Neural-network predictions for materials that may not exist:

When TlAl3S5 (C2/m) is calculated with ML-r2SCAN, the estimated E_gap is 3.28 eV.
When KAlTeSe (C2/c) is calculated with ML-r2SCAN+rVV10, the shear modulus is 9.7 GPa.
When La25Zn4Ag3Sn6Pt2 (P31m) is calculated with ML-r2SCAN, the room-temperature resistivity is 291 μΩ cm.
We ran ML-r2SCAN+rVV10 on PbO(100)/ZrSe3(001) (remark: this method failed a lab check) and found that its interface separation energy is 0.29 J m-2.
When the (Np_O + O_Np) defect complex in Li2Pb2NpO6 (P-3) (charge: 0) is calculated with ML-r2SCAN+rVV10, the defect formation energy E_form of a closely spaced antisite pair is 9.07 eV.
We ran ML-r2SCAN and HSE06 on BaMg(GeO3)F2 (Pbcm) and found that its total (electronic + ionic) dielectric constant is 10.3.
When a neutral N vacancy defect (v_{N}) in NdBe2BN3H (Ama2) (N-rich) is calculated with ML-r2SCAN, the defect formation enthalpy ΔH_f is 4.39 eV.
When LuBiNbO6 (Pc) is calculated with ML-HSE06, the total (electronic + ionic) dielectric constant is 31.0.
When a neutral Sr vacancy in SrLu2O4 (Pnma) (Sr-rich) is calculated with ML-r2SCAN, the defect formation enthalpy ΔH_f is 8.19 eV.
We ran ML-r2SCAN+U+rVV10 on Co2InAsO6 (R-3) and found that its bulk elastic modulus is 193 GPa.
When Rb2Cd3Se2S2 (Pbcn) is calculated with ML-HSE06, the estimated E_gap is 2.44 eV.
We ran ML-r2SCAN on TaPd2 on c-BN(001) and found that its interface energy E_int is 4.11 J m-2.
When a (100) slab of LiCdAsO4 (Pnma) (from the bulk band edges) is calculated with ML-r2SCAN, the ionization energy is 6.41 eV.
We ran ML-r2SCAN+rVV10 on non-crystalline Hf–Sr–Al–O (28.7 at.% Hf, 3.9 at.% Sr, 2.5 at.% Al and 65 at.% O) (remark: a learned potential made the glass) and found that its ΔE_form is -3.68 eV atom⁻¹.
When BiFe2O5 (Pbam) is calculated with ML-r2SCAN+U, the ω_p is 1.06 eV.
We ran ML-r2SCAN with HSE06's shift on non-crystalline GeAsTeSe (atomic ratio Ge:As:Te:Se = 24:18:44:14) (remark: a learned potential made the glass; this method failed a lab check) and found that its estimated Tauc gap is 0.75 eV.
When Ba and La on each other's sites in Ba6La2Mg (C2/m) (charge: 0) is calculated with ML-r2SCAN, the defect formation energy E_form of a closely spaced antisite pair is -0.02 eV.
We ran ML-r2SCAN on the ErSb–3C-SiC(001) interface and found that its interface energy E_int is 2.18 J m-2.
We ran ML-HSE06 on the (110) surface of Ba2MgMoO6 (Fm-3m) (from the bulk band edges) and found that its ionization energy is 6.86 eV.
When a (111) slab of SrLa3Te4 (Pm-3m) is calculated with ML-r2SCAN+rVV10, the work function is 2.91 eV.
We ran ML-r2SCAN on Ir4Ga5 (P2_1/m) and found that its room-temperature resistivity is 28.2 μΩ cm.
When NaSm(SO4)2 (P-1) is calculated with ML-r2SCAN (remark: without LO-TO splitting), the top zone-centre optical mode is 1235 cm^-1.
We ran ML-r2SCAN+D3 on non-crystalline AlAsTe (atomic ratio Al:As:Te = 19:11:70) (remark: a learned potential made the glass) and found that its estimated band gap (tail states excluded) is 1.08 eV.
When non-crystalline SiTeS (atomic ratio Si:Te:S = 15:17:68) is calculated with ML-r2SCAN with HSE06's shift (remark: a learned potential made the glass; this method failed a lab check), the estimated Tauc gap is 1.32 eV.